ML-DFT (r2SCAN) gives Fe<sub>3</sub>Zn<sub>2</sub>Si (Pmmm) a root mean square (RMS) electron velocity on the Fermi surface of 3.6 ×10⁵ m/s.
ML-DFT (r2SCAN) gives YTi6GaSi3 (Pmmn) a spectral extent of optical hyperbolicity of 0.00 eV.